1. TiSi on amorphous HfO2: ML-r²SCAN (remark: a learned potential made the glass; this method failed a lab check) effective metal work function 3.7 eV
2. amorphous lead-germanium-arsenic (51 at.% Pb, 32 at.% Ge and 17 at.% As): ML-r2SCAN with HSE06's shift (remark: a learned potential made the glass; this method failed a lab check) predicted optical band gap (Tauc) 0.7 eV
3. graphite-type C(0001) covered by Ga(010): ML-r2SCAN+rVV10 (remark: this method failed a lab check) work of separation 0.3 J m⁻²
4. C$_{12}$H$_{18}$IN in P2$_1$, No. 4: ML-HSE predicted energy band gap 4.5 eV
5. Gd$_2$CdSe$_4$ in Fd$\bar{3}$m, No. 227: ML-DD-r2SCANH with spin-orbit coupling predicted energy band gap 1.7 eV
6. K$_3$NaRu$_2$O$_8$ in P$\bar{3}$m1, No. 164, (01$\bar{1}$2) face: ML-r²SCAN surface formation energy 0.3 J m⁻²
7. amorphous Ge23Sb10As11Se56: ML-HSE (remark: a learned potential made the glass) predicted bandgap energy with band tails omitted 2.0 eV
8. Ag2TiGeS4 in Pmn21: ML-r²SCAN effective mass of holes 1.1 m_0